crystal, symmetry, functional, plasma frequency [eV]
Sr12MgAu5, Cmcm, ML-DFT-r2SCAN, 1.92